Machine-learning estimates, not calculations

| Compound | Functional | Remark | Work of separation [J m⁻²] |
|---|---|---|---|
| hexagonal NdGa2(10-12)/tetragonal Pd4S(001) junction | ML-r²SCAN+rVV10 | - | 3.71 |
| orthorhombic Nb2C(100)/chalcopyrite AgGaTe2(101) junction | ML-r²SCAN+rVV10 | this method failed a lab check: work of separation | 2.28 |
| Fm-3m Pt(111) on Cmcm TlI(001) | ML-r²SCAN+rVV10 | this method failed a lab check: work of separation | 1.15 |
| cubic NaBr(110)/tetragonal BaWO4(001) junction | ML-r²SCAN+rVV10 | - | 0.41 |
| P63/mmc AuSn(10-11) on Fm-3m Co2MnSi(110) | ML-r²SCAN+rVV10 | - | 2.42 |
| half-Heusler DyNiSb(100)/tetragonal ZnF2(101) junction | ML-r²SCAN+rVV10 | - | 1.72 |
| cubic ScPt3(100)/cubic ZrN(100) junction | ML-r²SCAN+rVV10 | - | 3.21 |
| tetragonal TaO2(100)/NaCl-type KI(110) junction | ML-r²SCAN+rVV10 | this method failed a lab check: work of separation | 0.46 |